Surrogate-model predictions

compound & symmetry & case & method & result \\
\hline
diamond-cubic Ge & Fd-3m & interstitial Cu next to interstitial F & estimated HSE & binding energy of the complex for (Cuᵢ–Fᵢ)× from Cuᵢ• + Fᵢ′ (energy cost of separating the pair) 0.46 eV \\
theta-aluminum(III) oxide & C2/m & Lu–Y complex (Lu_Al–Y_Al) & estimated HSE & binding energy of the complex for (Lu_Al–Y_Al)× from Lu_Al× + Y_Al× (energy cost of separating the pair) 0.02 eV \\
ferroelectric orthorhombic hafnium(IV) oxide & - & Ba–vacancy complex (Ba_Hf–Vac_O) & estimated HSE & binding energy of the complex for Fermi level at the conduction band minimum (energy cost of separating the pair) 0.39 eV \\
monoclinic ZrO2 & P21/c & B on Zr's site next to interstitial F & surrogate HSE & binding energy of the complex for neutral pair from neutral constituents (energy cost of separating the pair) 1.73 eV \\
4H-carborundum & - & Mg–Si complex (Mg_Si–Siᵢ) & ML-predicted HSE & binding energy of the complex for neutral pair from neutral constituents (energy cost of separating the pair) 5.52 eV \\
zinc-blende gallium monoarsenide & - & Ta–vacancy complex (Ta_Ga–Vac_Ga) & ML-estimated HSE & binding energy of the complex for Fermi level at the valence band maximum (energy cost of separating the pair) 0.63 eV \\
alpha-gallium mononitride & - & Be–Hf complex (Be_Ga–Hf_Ga) & ML-HSE & binding energy of the complex for (Be_Ga–Hf_Ga)× from Be_Ga′ + Hf_Ga• (energy cost of separating the pair) 0.59 eV \\